Surrogate-model predictions

ML-r²SCAN+rVV10 predicts that P63/mmc BaAgSb(0001) on Cmcm Ca3VN3(010) has a work of separation of 0.9 J/m².
ML-r²SCAN+rVV10 gives a Pm3̄m PdCu₃(100)/Fm3̄m MgS(100) junction (remark: this method failed a lab check: work of separation) a work of separation of 1.1 J/m².
ML-r²SCAN+rVV10 predicts that P-6m2 NbN(10-11) on I4/mmm Ba2ZnN2(101) (remark: this method failed a lab check: work of separation) has a work of separation of 2.1 J/m².
ML-r²SCAN+rVV10 predicts that a R3̄m PdCoO₂(0001)/Fm3̄m LiCl(100) junction (remark: this method failed a lab check: work of separation) has a work of separation of 1.2 J/m².